Machine-learning estimates, not calculations

Q: What does ML-r2SCAN+rVV10 give for P63/mmc Mo2GaC(0001) on P63/mmc InSe(0001) (remark: this method failed a lab check: work of separation)?
A: The ideal work of separation (W_sep) is 1.8 J m⁻².